Estimated by a model fitted to DFT

Within ML-HSE06, Ca at a site normally held by Ga and the Co interstitial side by side in wurtzite GaN (remark: shallow levels aren't counted) is found to have a +1/0 charge-state transition energy above the VBM of 1.95 eV.